# Output of a DFT surrogate for known or invented materials (not first-principles results)

According to ML-DFT-r2SCAN, MgGaSn (P4/nmm) has an electron-phonon resistivity at 300 K of 15.9 micro-ohm cm.

At the ML-DFT-r2SCAN level, F5 N6 O1 Y9 (Cm) (remark: without LO-TO splitting) shows a highest-frequency Γ mode without LO–TO splitting of 572 cm⁻¹.

According to ML-r2SCANh, Ba2PtIrO6 (P-3m1) has a heat of formation of -1.78 eV/atom.

According to ML-DFT-r2SCAN, the a-Al2O3–Hf3Zr interface, interfacial oxygen 4.5 nm⁻² (remark: a learned potential made the glass) has an unrelaxed work of separation of 2.92 J m⁻².